A fitted model's guesses for possibly hypothetical materials.

[ML-HSE06 with spin–orbit coupling] In₀.₀₆₂₅Al₀.₉₃₇₅Sb/In₀.₆₂₅Al₀.₃₇₅P heterostructure (substrate: GaSb(001)) (remark: this method failed a lab check): valence-band edge of In₀.₀₆₂₅Al₀.₉₃₇₅Sb above that of In₀.₆₂₅Al₀.₃₇₅P = 0.56 eV
[ML-HSE06 with spin–orbit coupling] GaAs₀.₄₃₇₅Sb₀.₅₆₂₅/In₀.₁₂₅Ga₀.₈₇₅As heterostructure (substrate: InP(001)) (remark: this method failed a lab check): valence-band edge of GaAs₀.₄₃₇₅Sb₀.₅₆₂₅ above that of In₀.₁₂₅Ga₀.₈₇₅As = 0.30 eV
[ML-HSE06 with spin–orbit coupling] In₀.₉₃₇₅Ga₀.₀₆₂₅As/GaAs₀.₆₈₇₅Sb₀.₃₁₂₅ heterostructure (substrate: Si₀.₅Ge₀.₅(001)) (remark: this method failed a lab check): valence-band edge of In₀.₉₃₇₅Ga₀.₀₆₂₅As above that of GaAs₀.₆₈₇₅Sb₀.₃₁₂₅ = -0.14 eV
[ML-HSE06 with spin–orbit coupling] Al₀.₆₈₇₅Ga₀.₃₁₂₅As₀.₄₃₇₅P₀.₅₆₂₅/In₀.₃₇₅Al₀.₆₂₅As₀.₇₅P₀.₂₅ heterostructure (substrate: GaAs(001)) (remark: this method failed a lab check): valence-band edge of Al₀.₆₈₇₅Ga₀.₃₁₂₅As₀.₄₃₇₅P₀.₅₆₂₅ above that of In₀.₃₇₅Al₀.₆₂₅As₀.₇₅P₀.₂₅ = -0.24 eV
[ML-HSE06 with spin–orbit coupling] AlP/Al₀.₃₇₅Ga₀.₆₂₅P heterostructure (substrate: AlP(110)) (remark: this method failed a lab check): valence-band edge of AlP above that of Al₀.₃₇₅Ga₀.₆₂₅P = -0.39 eV
[ML-HSE06 with spin–orbit coupling] MgS/AlAs₀.₃₁₂₅P₀.₄₃₇₅Sb₀.₂₅ heterostructure (substrate: GaAs(001)) (remark: this method failed a lab check): valence-band edge of MgS above that of AlAs₀.₃₁₂₅P₀.₄₃₇₅Sb₀.₂₅ = -2.42 eV
[ML-HSE06 with spin–orbit coupling] Al₀.₈₁₂₅Ga₀.₁₈₇₅As₀.₈₇₅P₀.₁₂₅/GaAs₀.₇₅Sb₀.₂₅ heterostructure (substrate: GaAs(001)) (remark: this method failed a lab check): valence-band edge of Al₀.₈₁₂₅Ga₀.₁₈₇₅As₀.₈₇₅P₀.₁₂₅ above that of GaAs₀.₇₅Sb₀.₂₅ = -0.93 eV
[ML-HSE06 with spin–orbit coupling] Al₀.₀₆₂₅Ga₀.₉₃₇₅N/In₀.₀₆₂₅Al₀.₉₃₇₅N heterostructure (substrate: Al₀.₁₈₇₅Ga₀.₈₁₂₅N(101̄0)) (remark: this method failed a lab check): valence-band edge of Al₀.₀₆₂₅Ga₀.₉₃₇₅N above that of In₀.₀₆₂₅Al₀.₉₃₇₅N = 0.58 eV